Surrogate-model predictions

The Ti_La-W_Al complex in rhombohedral LaAlO3 (R-3c) was studied in surrogate HSE06, where its binding energy (positive if they attract) (Fermi level at the valence band's top) equals 0 eV.